Surrogate-model predictions

[ML-estimated r2SCAN+rVV10] ScNi2(110) (Fd-3m)/MgNb2O6(010) (Pbcn) (remark: this method failed a lab check: work of separation): work of separation W_sep = 2.1 J/m²
[ML-estimated r2SCAN+rVV10] CoAl(110)/NaF(001) (rock salt type) interface (remark: this method failed a lab check: a work of adhesion's change between two substrates): work of separation W_sep = 0.37 J/m²
[ML-estimated r2SCAN+rVV10] AuSn4(010) (Ccce)/PdSb2(100) (Pa-3): work of separation W_sep = 0.92 J/m²
[ML-estimated r2SCAN+rVV10] Gd2BiO2(101) (I4/mmm)/CoAl(110) (Pm-3m): work of separation W_sep = 1.52 J/m²